# Properties predicted by machine learning for possibly hypothetical materials (not first-principles results)

Mg3SrF8 (I4/mmm) by ML-DFT-r2SCAN → hole effective mass 5 mₑ
TlYIn2Br6 (C2) by ML-r²SCAN+rVV10 → hole effective mass 1.2 mₑ
tetragonal Cl1 F3 Fe3 Mn5 O10 (P4/m) by ML-r²SCAN+U → hole effective mass 5 mₑ
Mg2BeSeS2 (Cmc21) by ML-DFT-r2SCAN → hole effective mass 1.3 mₑ
Cs2Sb3O(VO4)3 (P-1) by ML-DFT-r2SCAN → hole effective mass 8 mₑ
orthorhombic Ca6 In3 K1 O14 Y2 (Ama2) by ML-DFT-r2SCAN → hole effective mass 2.5 mₑ
orthorhombic B1 F6 Rb3 (Cmc21) by ML-DFT-r2SCAN → hole effective mass 20 mₑ
monoclinic copper(II) iodate (P21/m) by ML-r²SCAN+rVV10 → hole effective mass 9 mₑ
hexagonal Ba2RhNbO6 (barium rhodium niobium oxide) (P63/mmc) by ML-DFT-r2SCAN → hole effective mass 4 mₑ
NaTbP2S6 (P-1) by ML-HSE06 with spin-orbit coupling where it matters, averaged at 300 K, over all directions → direction-averaged hole mass from HSE06 1.7 mₑ
tetragonal samarium dititanate (I41/a) by ML-r²SCAN+U → hole effective mass 2.7 mₑ
tetragonal Cs4K8Rb3Cl15 (cesium potassium rubidium chloride) (I4) by ML-r²SCAN+rVV10 → hole effective mass 6 mₑ
monoclinic B2 Fe27 O36 Sr1 Zr1 (C2) by ML-r²SCAN+U → hole effective mass 25 mₑ
triclinic C8H8ClNO6 (P-1) by ML-r²SCAN+rVV10 → hole effective mass 9 mₑ
orthorhombic As1 Cd1 H1 Hg1 O5 (Pnma) by ML-DFT-r2SCAN → hole effective mass 2.8 mₑ
orthorhombic GaReO5 (gallium rhenium oxide) (Pnma) by ML-r²SCAN+U → hole effective mass 5 mₑ